Q: What does ML-r²SCAN, quasi-harmonic to first order give for monoclinic C6NiTi6Zr6 in C2, monoclinic?
A: The average linear CTE at 300 K (r2SCAN) is 6.0 ppm/°C.

Task: estimate the ML-r2SCAN result for LiScTe2 in R-3m.
Answer: clamped-ion permittivity ε∞ computed with the r2SCAN functional 8.8